Machine-learning estimates, not calculations

diamond cubic Si [Fd-3m], Cr interstitial with a single Cl interstitial as its nearest neighbour by surrogate HSE06 (remark: shallow levels aren't counted) => position of the +1/0 level above the VBM 0.99 eV